Values estimated by a neural network for known or invented materials (not first-principles results).

Task: estimate the ML-r²SCAN+rVV10 with HSE06 band edges result for Ta2O5(100) with an Ir(111) overlayer.
Answer: electron barrier 1.32 eV

Q: What does ML-r²SCAN+rVV10 with HSE06 band edges give for CaCO3(10−14) with a Mo(110) overlayer?
A: The electron barrier is 3.02 eV.

Task: estimate the ML-r²SCAN+rVV10 with HSE06 band edges result for CaMoO4(001) with a TiN(001) overlayer.
Answer: electron barrier 0.34 eV

Task: estimate the ML-r²SCAN+rVV10 with HSE06 band edges result for diamond-type C(111) with an Ir(111) overlayer.
Answer: electron barrier 4.05 eV